Fm-3m KCl(100) on I-42m Ag2ZnSnS4(001), fit 2 by ML-r²SCAN+rVV10 with HSE06 band edges → valence offset (film less substrate) -2.42 eV
Fm-3m LaN(100)/I-42d CuAlS2(103) heterojunction by ML-r²SCAN+rVV10 with HSE06 band edges → valence offset (film less substrate) 1.31 eV
Pn-3m Ag2O(110)/P212121 Ag2SiO3(001) heterojunction by ML-r²SCAN+rVV10 with HSE06 band edges → valence offset (film less substrate) 0.57 eV
Cmc21 SrBi2Ta2O9(100)/F-43m LiZnP(110) heterojunction by ML-r²SCAN+rVV10 with HSE06 band edges → valence offset (film less substrate) -2.83 eV
P42/mnm MnF2(100)/R-3 MgTiO3(10-14) heterojunction by ML-r²SCAN+rVV10 with HSE06 band edges → valence offset (film less substrate) 1.26 eV
R-3m Bi2Se3(0001)/P4/nmm SnO(001) heterojunction by ML-r²SCAN+rVV10 with HSE06 band edges → valence offset (film less substrate) -1.08 eV
Pm-3m SrTiO3(100)/Cc Ga2Se3(010) heterojunction by ML-r²SCAN+rVV10 with HSE06 band edges → valence offset (film less substrate) -1.96 eV
Fm-3m BaF2(110)/P41212 TeO2(101) heterojunction by ML-r²SCAN+rVV10 with HSE06 band edges → valence offset (film less substrate) -1.95 eV